* Re-doped Pd at 750 K: ML-DFT-r2SCAN Gibbs energy of GB segregation -0.16 eV
* Ni6O5F7 (P1, #1): ML-r²SCAN+U estimated E_gap 0.36 eV
* Sr2Zn2O2SeTe (P3m1, #156), v_Te, in the growth that favours it most: ML-r²SCAN with HSE06 band edges (remark: further charges may be stable) formation energy with the Fermi level at midgap 1.44 eV
* tetragonal MgF2(110)/tetragonal LaCuOSe(102) stack: ML-r²SCAN+rVV10 with HSE06 band edges VBO (MgF2 − LaCuOSe) -6.13 eV
* CsLuZnTe3 (Cmcm), Cs on Zn's site: ML-DFT-HSE06 (remark: further charges may be stable) trap level Et − Ev (0/−1) 0.37 eV
* Zn8SnGeSe12 (P1, #1): ML-r²SCAN+rVV10 effective mass of electrons 0.173 m_0
* GdAgSn2O6 (C2/c, #15), v_O^0, O-rich: ML-DFT-HSE06 defect formation energy 2.84 eV
* KTaxSb1−xO3 (x = 0.25)/NaSbO3 heterostructure, coherently strained to (001)-oriented KTaO3: an ML model of a dielectric-dependent hybrid + SOC (remark: this method failed a lab check) CBO (NaSbO3 − KTa0.25Sb0.75O3) -0.40 eV
* MgHf3Zr4N8 (R-3m), (0001) surface: ML-DFT-r2SCAN work function 3.58 eV
* Nb6HSe (Pm-3, #200), (321) face: ML-DFT-r2SCAN work function 3.68 eV
* SrSb2S4 (P21/m, #11): ML-DFT-r2SCAN estimated E_gap 1.44 eV
* a-Sr-Si-Mg-O-N (cation ratio Sr:Si:Mg = 48:41:11, N/(N+O) = 0.23): an ML model of a learned potential mass density 3.73 g/cc
* AgAsSe2 (P3m1): ML-r²SCAN+rVV10 (remark: without LO-TO splitting) maximum zone-center phonon frequency (no LO-TO splitting) 236 cm⁻¹
* amorphous Cu87La13 oxide: ML-r²SCAN+rVV10 (remark: a learned potential made the glass) ΔEf -1.45 eV atom⁻¹
* Te3SO8 (P-1, #2), Br_O, in the growth that favours it most: ML-r²SCAN+rVV10 with HSE06 band edges (remark: further charges may be stable) formation energy with the Fermi level at midgap 1.85 eV
* Y3PdSi3 (C2/m, #12): ML-DFT-r2SCAN E_form -0.97 eV atom⁻¹
* TiNb4S8 (P63/mmc, #194): ML-r²SCAN+rVV10, quasi-harmonic to first order mean linear thermal expansion coefficient at 300 K from r2SCAN 8.3 10⁻⁶/K
* Zn3Sb on a-ZrO2: ML-DFT-r2SCAN (remark: a learned potential made the glass) rigid work of separation 0.79 J/m^2
* NiAlBO4 (P-1): ML-r²SCAN+U effective mass of holes 5.6 m_0
* BVO3 (R-3, #148): ML-r²SCAN+rVV10, quasi-harmonic to first order mean linear thermal expansion coefficient at 300 K from r2SCAN 4.8 10⁻⁶/K
* KNaSc3TaGe2O10 (R32): ML-DFT-r2SCAN high-frequency dielectric constant 3.83
* InxAl1−xP (x = 0.6875)/AlAs heterostructure, coherently strained to (001)-oriented InP: ML-HSE06 + SOC (remark: this method failed a lab check) VBO (In0.6875Al0.3125P − AlAs) -0.13 eV
* HfCu63 (Fm-3m, #225): ML-DFT-r2SCAN bulk modulus B0 163 GPa
* a-Ge-Al-Ti-O-N (cation ratio Ge:Al:Ti = 67:28:5, N/(N+O) = 0.35): ML-DFT-r2SCAN (remark: a learned potential made the glass) formation energy E_f -1.81 eV atom⁻¹